Calculated results with some random noise added

formula; symmetry; case; functional; remark; result
zinc-blende GaP; F-43m; Cd in place of one Ga atom paired with a vacancy on the Ga site; approximate HSE06; "Cd_Ga–v_Ga(0) can rearrange into a lower defect; the host may rearrange around Cd_Ga–v_Ga(0); Cd_Ga–v_Ga can rearrange into a lower defect"; location of ε(0/-2) above the valence band edge 0.8 eV
wurtzite ZnO; -; one S atom in place of a host O atom and Mg occupying one Zn site side by side; approximate HSE06; -; +2/0 charge-state transition energy above the VBM -0.23 eV
HfZrO4; Pc; W substituting for Hf in the first coordination shell of Al occupying one Zr site, an ordered alloy; approximate HSE06; the host may rearrange around Al_Zr(+1); binding energy (positive if they attract) (Fermi level at the host's own trapped hole's level) 0.82 eV
θ-Al2O3; -; interstitial C in the -2 charge state; approximate r2SCAN; -; migration barrier (along [0 1 0]) 1.45 eV
rhombohedral perovskite LaAlO3; -; nearest-neighbor pair of a missing oxygen atom and nitrogen at an oxygen site; approximate HSE06; N_O–v_O(+5) may not be converged; transition level above valence band (+5/+3) 0.93 eV
zinc-blende GaSb; -; K_int^+1; approximate r2SCAN; -; long-range migration barrier (in all three dimensions) 1.36 eV
CaF2; -; Sc_Ca–V_Ca complex, q = -1, fluorite-type; approximate r2SCAN; -; migration energy (in all three dimensions) 2.37 eV
tungstenite (WS2); P63/mmc; nearest-neighbor pair of N on the S site and N on the S site; approximate HSE06; -; binding energy in the neutral charge state 0.27 eV
3C-SiC; -; vacancy-mediated S_Si (V_Si partner) with charge +1, unpaired electrons: 1; approximate r2SCAN; -; hopping barrier for long-range diffusion (in all three dimensions) 5.48 eV
silicon; -; Sn on Si's site next to interstitial Co; approximate HSE06; -; binding energy at E_F = the conduction band's bottom -0.39 eV
wurtzite GaN; -; Mn_Ga-P_N complex; approximate HSE06; -; thermodynamic +1/0 level above the valence band 0.81 eV
monoclinic HfO2; -; Al_Hf substitution next to substitutional Ca on the Hf sublattice; approximate HSE06; "the host may rearrange around Al_Hf–Ca_Hf(-1); the host may rearrange around Ca_Hf(0)"; stabilization energy of the pair in Al_Hf(-1) + Ca_Hf(0) → Al_Hf–Ca_Hf(-1) 1.16 eV